Machine-learning estimates, not calculations

Compound, Case, Theory, Result
monoclinic HfO2, O in place of one Hf atom paired with Si substituting for Hf, ML-HSE06, binding energy (positive if they attract) (between neutral defects) 0.97 eV
silicon, nearest-neighbour configuration of Se at a site normally held by Si and the Co-on-Si substitution, ML-HSE06, binding energy (attraction positive) for Co_Si(0) + Se_Si(+1) → Co_Si–Se_Si(+1) 1.45 eV